Estimates, from a fitted model

For each compound: ML-estimated band-gap energy [electron volts]; ML-estimated linear thermal expansion coefficient [10⁻⁶/K]; ML-estimated incompressibility [GPa]; ML-estimated volume per atom [Å³]; ML-estimated Debye θ [K]
Al1.34Ga0.66O3 (C2/m) | 6.25, 5.4, 196, 9.6, 747
Cd3Tl2Se4 | 1.70, 14.5, 30.2, 27, 147
RbV(KS2)2 | 2.29, 31.0, 18.9, 29, 196
TmSmO3 | 5.43, 8.9, 154, 14.1, 403
Fe0.44Co2.56P2O8 | 3.29, 8.6, 101, 11.3, 498
Cr0.8Ga1.2FeTe4 | 0.52, 11.5, 32.9, 27, 186
MgCsSbSe3 | 1.83, 22.7, 18.9, 32, 153
Y3Sc2S7 | 2.14, 11.5, 82, 21, 353
Ga2Li2SiS6 | 4.07, 10.2, 38.4, 20, 334
Y3GaSe6 | 2.03, 11.6, 62, 26, 248
In1.9Y0.1O3 | 3.67, 9.3, 176, 12.9, 422
Sc2Ca3Si3Se12 | 1.87, 12.7, 45.0, 25, 247
SnGa3K3Se8 | 2.13, 20.3, 20.2, 29, 175
MgYNaS3 | 3.86, 15.8, 52, 22, 350
Ag3NbO4 | 2.18, 14.3, 85, 14.4, 197
Al9HgCs2Se9 | 2.31, 19.9, 22.3, 28, 187
AgErBaSe3 | 2.12, 14.5, 49.3, 26, 210
Ce0.92Gd0.08O2 | 3.17, 11.2, 203, 13.3, 445
TmCsSiSe4 | 2.63, 19.1, 22.9, 30, 165
Rb2Fe0.1Ce0.9P2O8 | 2.32, 13.3, 49.0, 16.4, 324
La0.81Y0.19TaO2N | 1.90, 9.4, 172, 13.4, 411
C5H8O2Te0.98Ru0.02Cl4 (P21/c) | 3.22, 29.7, 9.8, 14.2, 200
BaAgPS4 | 3.26, 14.7, 33.8, 24, 222
PrIn0.05Sc0.95O3 | 5.54, 8.4, 172, 13.0, 512